Output of a DFT surrogate for possibly hypothetical materials (not simulated directly).

Task: estimate the ML-DFT-r2SCAN result for ZrZn2 on β-Ga2O3(001).
Answer: interface energy -1.5 J/m²

Task: estimate the ML-DFT-r2SCAN result for a ReB2/F-terminated diamond(001) Schottky contact.
Answer: interface energy -0.7 J/m²

Q: What does ML-DFT-r2SCAN give for a Sc5Si3/Si(001) Schottky contact?
A: The interface energy is 0.8 J/m².

Task: estimate the ML-DFT-r2SCAN result for a Cd/InGaAs2(001) Schottky contact.
Answer: interface energy 0.5 J/m²